{"formula": "InMgSe3Y", "sg": "No. 63", "xc": "ML-HSE", "predicted electronic band gap [eV]": 2.26}
{"formula": "Ag2CdGeSe2Te2", "sg": "No. 5", "xc": "ML-HSE", "formation energy per atom [eV per atom]": -0.32}
{"formula": "rhodium(001)/scheelite-type YLF(112)", "xc": "ML-r2SCAN+rVV10 with HSE06 band edges", "Ec − EF at the interface [eV]": 4.52}
{"formula": "Pt2Sb4Sr3(2 0 -1) surface", "sg": "No. 12", "xc": "ML-r2SCAN+rVV10", "E_vac − EF [eV]": 3.28}
{"formula": "Ga2Pd17Sn2Sr14Y", "sg": "No. 157", "xc": "ML-r²SCAN", "compression modulus [GPa]": 48.2}
{"formula": "titanium nitride (001)/molybdite-type molybdenum trioxide (100)", "xc": "ML-r2SCAN+rVV10", "remark": "this method failed a lab check", "ideal work of separation (W_sep) [J m⁻²]": 1.51}
{"formula": "PrSAt", "sg": "P4/nmm", "case": "at 300 K", "xc": "ML-r2SCAN+rVV10", "monoisotopic lattice thermal conductivity [W m⁻¹ K⁻¹]": 2.41}
{"formula": "amorphous Mo76Ni24 oxide", "xc": "ML-r2SCAN with HSE06's shift", "remark": "a learned potential made the glass; this method failed a lab check", "predicted Tauc band gap [eV]": 3.94}
{"formula": "monolayer MoTe2 on Au(100)", "xc": "ML-r2SCAN+rVV10 with HSE06 band edges", "remark": "this method failed a lab check", "Ec − EF at the interface [eV]": 0.65}
{"formula": "LiBH4·H2O(1 1 -2) surface", "sg": "No. 14", "case": "from the bulk band edges", "xc": "ML-HSE", "VBM depth below vacuum [eV]": 8.58}
{"formula": "Ag3Ge4Ru4Si2Sr3V2", "sg": "No. 8", "xc": "ML-r²SCAN", "shear modulus [GPa]": 44.2}
{"formula": "Sc3Ni3TePd5", "sg": "P2/m", "xc": "ML-r²SCAN", "compression modulus [GPa]": 139}
{"formula": "Hf2S6Ti", "sg": "No. 12", "case": "substitutional Cl impurity at the S site", "xc": "ML-HSE", "remark": "further charges may be stable", "E(+/0) - E_VBM [eV]": 1.04}
{"formula": "amorphous Fe71P19Ni10", "xc": "ML-r²SCAN", "remark": "a learned potential made the glass", "ΔEf [eV per atom]": -0.11}
{"formula": "strontium gallate", "sg": "No. 40", "xc": "ML-HSE", "formation energy per atom [eV per atom]": -2.29}
{"formula": "BC2Fe7HoTa2", "sg": "No. 139", "xc": "ML-r²SCAN", "formation energy per atom [eV per atom]": -0.14}